Estimates, from a fitted model

Columns: ML-estimated band gap [eV]; ML-estimated thermal conductivity [W/(cm K)]
Bi4CdTe7: 0.26 0.008
Eu1 Fe4 Ni3 O12: 1.00 0.058
Pr4Ti(SeO)4: 0.42 0.015
Ba0.17Sr1.83ZnWO6: 3.65 0.024
Mg2Ge0.1Si0.9: 0.80 0.047
Cs3In0.5Rh1.5Cl9 [No. 167]: 2.19 0.0054
RuGe1.4P0.6: 0.57 0.067
As1 Li1 Pb1 S3: 1.88 0.0067
Ag2 Ge1 Rb2 Se4: 2.14 0.0039
Cu1 In1 La3 S7: 2.35 0.010
Bi3 O19 P3 Sn4: 3.56 0.022
Ge0.6Sn0.4O2: 4.05 0.32
Sb2(MoO4)3: 2.90 0.023
Rb2PdCl4: 1.94 0.011
Ba1 S4 Y2: 2.95 0.019
Cl3 In1: 5.10 0.017